## Ca3 Cu2 Rh7 (space group No. 166)
ML-r2SCAN results
estimated energy band gap: 0.0 eV

## interface of GaSb0.5As0.5 with InP0.625As0.375 on a (110) GaAs0.4375Sb0.5625 substrate
ML-HSE06 with spin–orbit coupling results
remark: this method failed a lab check
VBM of the first layer relative to the second layer: 0.6 eV

## Ta4 Tl1 W2 (0001) (space group No. 194)
ML-r2SCAN results
work function Φ: 4.2 eV

## Ba6 Mg23 (space group No. 225), point defect V_Mg[0], Mg-rich chemical potentials
ML-r2SCAN results
formation energy E_f: 0.8 eV

## Li1 Rb3 S2 (space group No. 12)
ML-r2SCAN+rVV10 results
ΔEf: -1.3 eV/atom

## a-B63H15Si14C8 (density 2.239 g/cm³)
ML-r2SCAN results
remark: a learned potential made the glass
static k value: 16

## Cs4Au6Se3S2 (space group P31m), (10-10) surface
ML-RPBE results
E_ads of OOH (RPBE): 4.0 eV

## interface of SrHfO3 with SrHf0.5Zr0.5O3 on a (001) BiSc0.25Lu0.75O3 substrate
an ML model of a dielectric-dependent hybrid with spin–orbit coupling results
remark: this method failed a lab check
VBM of the first layer relative to the second layer: 0.0 eV

## Al1 Li1 S2 (space group No. 122), point defect Li_i, under the most favorable growth conditions for the defect
ML-r2SCAN+rVV10 with HSE06 band edges results
remark: further charges may be stable
defect formation energy at mid-gap: -0.1 eV

## Ni3Si(100) covered by KCl(110)
ML-r2SCAN+rVV10 results
remark: this method failed a lab check
work of separation per unit area: 0.8 J m-2

## K6Te2Se (space group Immm)
ML-HSE06 results
ε_inf: 3.2

## CdHgZn2S4 (space group I-42m)
ML-r2SCAN results
estimated energy band gap: 1.5 eV

## B22 P3 S3 Se1 (0001) (space group No. 164), from the bulk band edges
ML-HSE06 results
ionization potential (IP): 6.5 eV

## Ca1 O4 W1 (100) (space group No. 13), from the bulk band edges
ML-r2SCAN+U results
ionization potential (IP): 6.6 eV

## two-layer NbIrTe4 slab
ML-r2SCAN+rVV10 results
remark: this method failed a lab check
separation energy per unit area: 0.36 J m-2

## 1L-ZrSe3 supported on graphite
ML-r2SCAN+rVV10 results
ideal work of separation (unrelaxed): 0.3 J m-2